Machine-learning estimates, not calculations

[estimated r2SCAN+rVV10] zinc antimonate (100) [P4_2/mnm] on a zinc fluoride (100) [P4_2/mnm] substrate: work of separation = 2.23 J/m²
[estimated r2SCAN+rVV10] Ccce AuSn4(110) on Fm-3m NbN(100): work of separation = 1.04 J/m²
[estimated r2SCAN+rVV10] gallium (100) [Cmce] on a boron nitride (0001) [P6_3/mmc] substrate (remark: this method failed a lab check: work of separation): work of separation = 0.34 J/m²
[estimated r2SCAN+rVV10] copper dialuminide (110) [I4/mcm] on a strontium (10-10) [P6_3/mmc] substrate: work of separation = 1.72 J/m²
[estimated r2SCAN+rVV10] yttrium sesquicarbide (110) [I-43d] on a NaInS2 (10-14) [R-3m] substrate (remark: this method failed a lab check: work of separation): work of separation = 1.84 J/m²
[estimated r2SCAN+rVV10] trinickel silicide (110) [Pm-3m] on an indium fluoride (01-12) [R-3c] substrate (remark: this method failed a lab check: work of separation): work of separation = 1.42 J/m²
[estimated r2SCAN+rVV10] strontium pyroniobate (010) [Cmc2_1] on a copper germanium selenide (010) [Cc] substrate: work of separation = 0.76 J/m²
[estimated r2SCAN+rVV10] silver (100) [Fm-3m] on a TbNiSb (100) [F-43m] substrate (remark: this method failed a lab check: work of separation): work of separation = 1.88 J/m²
[estimated r2SCAN+rVV10] yttrium (0001) on top of niobium pentoxide (111) (remark: this method failed a lab check: a work of adhesion's change between two substrates): work of separation = 3.78 J/m²
[estimated r2SCAN+rVV10] CdZnTe2 (001) [P-4m2] [zincblende (100)] on a Ca2AsI (10-14) [R-3m] substrate: work of separation = 0.71 J/m²
[estimated r2SCAN+rVV10] beryllium (0001) on top of bismuth oxychloride (001) (remark: this method failed a lab check: a work of adhesion's change between two substrates): work of separation = 0.21 J/m²
[estimated r2SCAN+rVV10] copper aluminum oxide (01-12) [R-3m] on a Bi12GeO20 (110) [I23] substrate: work of separation = 0.62 J/m²
[estimated r2SCAN+rVV10] tungsten monoboride (001) [I4_1/amd] on a Ti8Se3 (20-1) [C2/m] substrate: work of separation = 4.64 J/m²
[estimated r2SCAN+rVV10] P63/mmc Be(10-11) on P4/mbm Nb3Si2(100): work of separation = 3.51 J/m²
[estimated r2SCAN+rVV10] niobium nitride (10-10) [P-6m2] on a sodium yttrium sulfide (0001) [R-3m] substrate (remark: this method failed a lab check: work of separation): work of separation = 0.45 J/m²
[estimated r2SCAN+rVV10] B13C2 (01-12) [R-3m] on a Bi2TeO6 (010) [Cmce] substrate (remark: this method failed a lab check: work of separation): work of separation = 3.92 J/m²